Surrogate-model predictions

Within estimated r²SCAN+rVV10, CuAu(101) on Nb2C(0001) (anti-CdI2 structure) (remark: this method has passed no lab check, and failed one on pairs that react) is found to have a work of separation of 3.97 J/m². Within estimated r²SCAN+rVV10, P-3m1 ZrSe2(0001) on P-3m1 SrMg2As2(0001) is found to have a work of separation of 0.5 J/m². a film of LuS(100) [Fm3̄m] on Cd(0001) [P6₃/mmc] was studied in estimated r²SCAN+rVV10, where its work of separation equals 1.06 J/m². Within estimated r²SCAN+rVV10, a film of PrH₂(111) [Fm3̄m] on V₃Sb(110) [Pm3̄n] is found to have a work of separation of 2.79 J/m². Within estimated r²SCAN+rVV10, P-4m2 InGaP2(100) [zincblende (110)] on I-42d SiO2(100) is found to have a work of separation of 1.42 J/m². a film of CaWO₄(001) [I4₁/a] on AlGaN₂(010) [Pmc2₁] [wurtzite (10-10)] was studied in estimated r²SCAN+rVV10, where its work of separation equals 1.05 J/m². a film of YSi(111) [Cmcm] on DyCl₃(010) [Cmcm] was studied in estimated r²SCAN+rVV10 (remark: this method failed a lab check: work of separation), where its work of separation equals 0.72 J/m². Within estimated r²SCAN+rVV10, a film of ZrGe(010) [Pnma] on CoSi(100) [P2₁3] is found to have a work of separation of 2.95 J/m². a film of VIr₃(110) [Pm3̄m] on TiN(100) [Fm3̄m] was studied in estimated r²SCAN+rVV10, where its work of separation equals 2.98 J/m². Within estimated r²SCAN+rVV10, a film of Pt₂Si(112) [I4/mmm] on NiS(022̄1) [R3m] is found to have a work of separation of 1.7 J/m². a film of Ta₂Si(112) [I4/mcm] on V₂AlC(0001) [P6₃/mmc] was studied in estimated r²SCAN+rVV10, where its work of separation equals 4.99 J/m². Within estimated r²SCAN+rVV10, a film of HfSi(001) [Pnma] on GdNbO₄(010) [C2/c] (remark: this method failed a lab check: work of separation) is found to have a work of separation of 1.28 J/m². a film of Al(110) [Fm3̄m] on Nb₂GaC(101̄0) [P6₃/mmc] was studied in estimated r²SCAN+rVV10, where its work of separation equals 2.12 J/m². Within estimated r²SCAN+rVV10, a film of K₂Te(110) [Fm3̄m] on Ge(100) [Fd3̄m] is found to have a work of separation of 0.74 J/m². I4/mcm Mo5Ge3(110) on Pnma CoB(110) was studied in estimated r²SCAN+rVV10, where its work of separation equals 4.29 J/m². a film of BaAgP(0001) [P6₃/mmc] on LaCuOSe(100) [P4/nmm] was studied in estimated r²SCAN+rVV10, where its work of separation equals 0.84 J/m². P63/mmc Ta2AlC(0001) on F-43m BN(111)A was studied in estimated r²SCAN+rVV10 (remark: this method failed a lab check: work of separation), where its work of separation equals 4.54 J/m². a film of Ce(111) on TaN-terminated Ta₂N(1̄21̄1) (ε-Fe2N type) was studied in estimated r²SCAN+rVV10 (remark: this method has passed no lab check, and failed one on pairs that react), where its work of separation equals 3.11 J/m². Within estimated r²SCAN+rVV10, a film of BaNbO₃(100) [Pm3̄m] on Pt(111) [Fm3̄m] is found to have a work of separation of 3.46 J/m². a film of PrPt₂(100) [Fd3̄m] on LaN(100) [Fm3̄m] was studied in estimated r²SCAN+rVV10 (remark: this method failed a lab check: work of separation), where its work of separation equals 2.17 J/m². a film of Cu₂O(111) [Pn3̄m] on AgGaSe₂(103) [I4̄2d] was studied in estimated r²SCAN+rVV10, where its work of separation equals 1.12 J/m². Within estimated r²SCAN+rVV10, a film of ZrB₂(101̄1) [P6/mmm] on ZrW₂(110) [Fd3̄m] is found to have a work of separation of 4.7 J/m². Within estimated r²SCAN+rVV10, a film of Po(100) [Pm3̄m] on BaTiO₃(112̄0) [R3m] (remark: this method failed a lab check: work of separation) is found to have a work of separation of 0.52 J/m². Within estimated r²SCAN+rVV10, Pmmn Cu3Al(100) on I4/m Nb4N5(100) is found to have a work of separation of 2.07 J/m².